Learned estimates of DFT results for real and hypothetical materials (not first-principles results):

Within ML-HSE06 with spin–orbit coupling, the InAs–InAlSb (In content 12.5%) heterointerface on In0.5Al0.5Sb(001) (remark: this method failed a lab check) is found to have a conduction band offset ΔEc (positive if lower in InAs) of 1.5 eV. Within ML-HSE06 with spin–orbit coupling, the AlAs0.0625P0.1875Sb0.75–In0.6875Ga0.3125As0.5625P0.4375 heterointerface on GaSb(001) (remark: this method failed a lab check) is found to have a conduction band offset ΔEc (positive if lower in AlAs0.0625P0.1875Sb0.75) of -0.9 eV.